Estimates, from a fitted model

# ML-estimated Debye characteristic temperature [K]; ML-estimated melting point [K]
Mn2.02Co0.7532V0.3228Al0.904: 470 1552
DyRe2CoC: 300 1928
Nb0.99W0.01: 270 2713
Mg2Bi: 210 947
TiGeRh2: 340 1886
K2Pd3S4: 180 1072
In6Cu3B4S18: 270 1174
SrIr2Si2: 330 2162
Ti3GaC2: 700 2293
Ni0.68Co0.17V2O4: 520 1844
Ba4Fe3O10 [Pbam]: 350 1597
TiNb2: 250 1958
PrTaTi: 190 1485
Ti0.1B4.2W0.9: 790 2504
Mn3B3PtRh7: 340 1649
MgInAu2: 200 1081